Estimates, from a fitted model

Columns: ML-estimated band gap [eV]; ML-estimated thermal conductivity k [W/(m K)]; ML-estimated modulus of rigidity [gigapascals]; ML-estimated highest zone-centre phonon frequency [cm⁻¹]; ML-estimated hardness [GPa]
CaHf₀.₅Zr₀.₅Si₂O₇ is 6.60, 3.43, 64, 1100, 10
Ga₃Te₄ is 1.12, 1.70, 16.0, 240, 2.4
BaAg2SiSe4 is 1.79, 0.469, 15.9, 410, 1.7
H₅MnAl₂SBrN₆ (P2₁/c, no. 14) is 3.00, 2.46, 15.6, 2800, 2.2
Ni₂RbBSe₅ is 1.00, 1.39, 12.6, 650, 2.7
PdSO is 1.34, 12.9, 22.3, 740, 4.6
La₄FI₃O₄ is 4.84, 3.07, 25.3, 510, 3.1
La₀.₀₁₀₂Al₁.₀₀₉₈In₁.₉₆Ga₁.₀₂P₄ is 2.20, 8.1, 40.5, 420, 6.1
La₂Ba₃Ge₃P₂S₁₇ is 3.16, 0.86, 19.5, 540, 2.8
Sb₀.₇P₀.₃Ga is 1.00, 8.6, 39.1, 340, 5.5
MgOs2Se4S is 0.69, 3.36, 33.7, 370, 3.5
Na₂Si₂Cd₃S₈ is 3.21, 1.14, 15.7, 550, 2.1
AlSnAsSe0.6S0.4 is 1.17, 2.37, 23.2, 390, 2.7
KCdSbSe₃ is 1.74, 0.61, 11.0, 230, 0.9
CdAg₂GeO₄ is 1.90, 1.52, 13.5, 750, 2.9
Ag₂GeTeO₆ is 2.21, 2.38, 30.0, 780, 4.2
Cs₂LiYCl₅.₅Br₀.₅ is 7.17, 0.66, 11.5, 290, 0.9
V₀.₇Ta₀.₃O₂ is 0.62, 3.42, 91, 810, 12
Sb₀.₇₈Bi₀.₂₂IS is 1.72, 0.72, 11.6, 300, 0.76
NaK₃Ge₃Se₈ is 2.29, 0.75, 9.3, 330, 1.2
Na₈As₃In₇S₄Se₆ is 1.66, 1.22, 15.4, 310, 1.7
ZrNa₂O₃ is 5.58, 4.18, 56, 570, 4.5
B₂SeCl₂O₁₁ is 5.62, 2.64, 14.4, 1300, 2.2
In₀.₄Al₁.₆S₃ is 3.41, 1.27, 22.2, 520, 3.6
AlP0.91Sb0.09 is 2.05, 21.3, 45.9, 460, 6.8
GaTeBr0.7I0.3 is 2.23, 1.23, 10.9, 280, 1.3
TlSb₃PbSe₆ is 0.75, 0.52, 17.1, 200, 0.65
Na2.88K0.12ZnB5O10 is 3.25, 2.59, 25.3, 1400, 4.8
ZnCaSeO is 3.46, 3.04, 31.2, 580, 3.1
AsO2F is 4.76, 5.9, 23.0, 1000, 3.9
BiSnNaSe₄ is 1.10, 0.55, 13.9, 220, 0.9
CaBrCl is 6.88, 1.80, 10.9, 250, 0.57